Hf9Ti3V2N3O23 in R3m by ML-r²SCAN -> bulk modulus 203 GPa
Hf5IrRh2V6Zn4 in P4/mmm, no. 123 by ML-r²SCAN -> bulk modulus 144 GPa
CrMg8O16V3 in C2, no. 5 by ML-r²SCAN -> bulk modulus 170 GPa
Mg2S4Zr in Cmcm, no. 63 by ML-r²SCAN -> bulk modulus 82 GPa
VB4 in Pmma by ML-r²SCAN+rVV10 -> bulk modulus 273 GPa
BeCu4S5 in I-4, no. 82 by ML-r²SCAN -> bulk modulus 91 GPa
Ge17Se2 in R-3m by ML-r²SCAN -> bulk modulus 58 GPa
Eu6O12Te in R-3, no. 148 by ML-r²SCAN -> bulk modulus 140 GPa
Co3Fe2Ge2Ir2Mn3 in P63mc, no. 186 by ML-r²SCAN -> bulk modulus 187 GPa
C4K2N4Ni in P21/c, no. 14 by ML-LDA -> bulk modulus 19.4 GPa
GaSe3Tm4 in I4/mmm, no. 139 by ML-r²SCAN+rVV10 -> bulk modulus 83 GPa
VSiO(PO4)2 in P4/mbm by ML-r²SCAN+U -> bulk modulus 48.3 GPa